Estimates for ideal, clean interfaces

hexagonal VB₂(101̄2) on rhombohedral CdCN₂(112̄0) by estimated r2SCAN+rVV10 (remark: this method failed a lab check: work of separation) → work of separation (WoS) 1.66 J/m^2
hexagonal LaCu₂(101̄1) on cubic LaH₂(110) by estimated r2SCAN+rVV10 → work of separation (WoS) 1.38 J/m^2
orthorhombic Ti₃B₄(001) on hexagonal Be(101̄1) by estimated r2SCAN+rVV10 → work of separation (WoS) 3.18 J/m^2
tetragonal BaTe₂(100) on rhombohedral RbSmSe₂(0001) by estimated r2SCAN+rVV10 → work of separation (WoS) 0.44 J/m^2
hexagonal TaSi₂(0001) on trigonal CaCd₂Sb₂(101̄1) by estimated r2SCAN+rVV10 (remark: this method failed a lab check: work of separation) → work of separation (WoS) 1.53 J/m^2
K(110)–TiO2-terminated BaTiO₃(001) interface by estimated r2SCAN+rVV10 (remark: this method failed a lab check: a work of adhesion's change between two substrates) → interfacial cleavage energy 1.3 J/m^2
cubic HoHg(110) on hexagonal AlN(112̄0) by estimated r2SCAN+rVV10 (remark: this method failed a lab check: work of separation) → work of separation (WoS) 1.84 J/m^2
Ca(111)–Na₂O(110) interface by estimated r2SCAN+rVV10 (remark: this method failed a lab check: a work of adhesion's change between two substrates) → interfacial cleavage energy 1.05 J/m^2
cubic GaP(111)B on cubic Na₂S(111) by estimated r2SCAN+rVV10 → work of separation (WoS) 0.86 J/m^2
cubic Pd(111) on cubic PbSe(111) by estimated r2SCAN+rVV10 (remark: this method failed a lab check: work of separation) → work of separation (WoS) 1.4 J/m^2
I41/amd Sn(100) on Cmcm CaAg(010) by estimated r2SCAN+rVV10 → work of separation (WoS) 1.45 J/m^2
hexagonal Be(0001) on hexagonal TiB₂(101̄2) by estimated r2SCAN+rVV10 → work of separation (WoS) 3.03 J/m^2
cubic Mo₃Si(110) on cubic Ti₂C(110) by estimated r2SCAN+rVV10 → work of separation (WoS) 4.28 J/m^2
tetragonal Ba₂Nb₅O₉(001) on orthorhombic As₂O₅(100) by estimated r2SCAN+rVV10 (remark: this method failed a lab check: work of separation) → work of separation (WoS) 3.19 J/m^2
monoclinic MnPS₃(001) on tetragonal MgGeP₂(100) by estimated r2SCAN+rVV10 → work of separation (WoS) 0.23 J/m^2
cubic HoHg(100) on trigonal SrSb₂O₆(101̄2) by estimated r2SCAN+rVV10 (remark: this method failed a lab check: work of separation) → work of separation (WoS) 3.73 J/m^2
hexagonal TaS₂(0001) on cubic CaSe(100) by estimated r2SCAN+rVV10 (remark: this method failed a lab check: work of separation) → work of separation (WoS) 0.42 J/m^2
cubic Ba₂MgWO₆(111) on hexagonal WS₂(0001) by estimated r2SCAN+rVV10 → work of separation (WoS) 0.57 J/m^2
Fm-3m Li2S(111) on P-3c1 Mg4Nb2O9(0001) by estimated r2SCAN+rVV10 → work of separation (WoS) 1.11 J/m^2
Im-3m Fe(110) on P63/mmc Ta2AlC(0001) by estimated r2SCAN+rVV10 → work of separation (WoS) 5.31 J/m^2
Be(0001) on HfGeO4(112) (scheelite structure) by estimated r2SCAN+rVV10 (remark: this method failed a lab check: a work of adhesion's change between two substrates) → interfacial cleavage energy 1.77 J/m^2
I4/mmm Y2BiO2(001) on Pm-3m NbIr3(110) by estimated r2SCAN+rVV10 → work of separation (WoS) 3.81 J/m^2
cubic Cr₃Si(110) on tetragonal TiAl(101) by estimated r2SCAN+rVV10 → work of separation (WoS) 4.48 J/m^2
cubic Pd₃Sn(100) on cubic TaC(100) by estimated r2SCAN+rVV10 → work of separation (WoS) 2.91 J/m^2
Pm-3m ScAl3(110) on I41md NbP(101) by estimated r2SCAN+rVV10 → work of separation (WoS) 2.63 J/m^2
orthorhombic YF₃(010) on monoclinic BiSe₂(100) by estimated r2SCAN+rVV10 → work of separation (WoS) 0.22 J/m^2
cubic TaN(100) on cubic Rh(111) by estimated r2SCAN+rVV10 → work of separation (WoS) 4.38 J/m^2
hexagonal VB₂(101̄1) on cubic TiC(100) by estimated r2SCAN+rVV10 → work of separation (WoS) 2.46 J/m^2
cubic Ac(111) on tetragonal BaNb₄O₆(001) by estimated r2SCAN+rVV10 → work of separation (WoS) 1.99 J/m^2
orthorhombic MoP₂(010) on tetragonal IrO₂(110) by estimated r2SCAN+rVV10 → work of separation (WoS) 2.34 J/m^2
Ni(001)–MoO₃(100) interface by estimated r2SCAN+rVV10 (remark: this method failed a lab check: a work of adhesion's change between two substrates) → interfacial cleavage energy 1.65 J/m^2
Os(0001)–ZrN(110) interface by estimated r2SCAN+rVV10 (remark: this method has passed no lab check, and failed one on pairs that react) → interfacial cleavage energy 3.81 J/m^2